Surrogate-model predictions

At the ML-predicted r²SCAN+rVV10 level, KCl(100) (Fm-3m) covered by SrHg(100) (Pm-3m) (remark: this method failed a lab check: work of separation) shows a W_sep of 0.21 J m-2. At the ML-predicted r²SCAN+rVV10 level, R-3m Ti5Al2C3(0001) on Fm-3m Mg2Sn(111) (remark: this method failed a lab check: work of separation) shows a W_sep of 2.05 J m-2. According to ML-predicted r²SCAN+rVV10, PtCoO2(11-20) (R-3m) covered by Al(110) (Fm-3m) has a W_sep of 3.28 J m-2. According to ML-predicted r²SCAN+rVV10, ZnSiO3(110) (C2/c) covered by RbDyO2(10-11) (R-3m) has a W_sep of 1.13 J m-2. According to ML-predicted r²SCAN+rVV10, BaBiO3(010) (C2/m) covered by Mg3P2(110) (Ia-3) has a W_sep of 1.9 J m-2. According to ML-predicted r²SCAN+rVV10, Pm-3m TiTc(111) on P42/mnm GeO2(101) (remark: this method failed a lab check: work of separation) has a W_sep of 3.68 J m-2. At the ML-predicted r²SCAN+rVV10 level, I-42d CuInTe2(110) on Pm-3m BaZrO3(110) shows a W_sep of 0.97 J m-2. According to ML-predicted r²SCAN+rVV10, GaP(100) (F-43m) covered by GaAs(110) (F-43m) has a W_sep of 0.84 J m-2.